- a-Co₀.₄₃Ni₀.₂₁B₀.₁₈Ta₀.₁₈: ML-r²SCAN (remark: a learned potential made the glass) formation energy -0.07 eV/atom
- Bi(0001)/ilmenite-structured MgTiO₃(10−14): ML-r2SCAN+rVV10 (remark: this method failed a lab check) work of separation 0.34 J/m²